crystal; symmetry; case; method; work function Φ [eV]
(0001)-oriented hexagonal LaHgSn surface; P6_3/mmc, #194; -; ML-DFT-r2SCAN; 2.08
(0001)-oriented trigonal TiNb5C5 surface; P321, #150; -; ML-r2SCAN+rVV10; 4.34
SrCa15; P4/mmm; (212) surface; ML-DFT-PBEsol; 2.91
Nb2AlC; P63/mmc; (10-10) surface; ML-DFT-r2SCAN; 4.11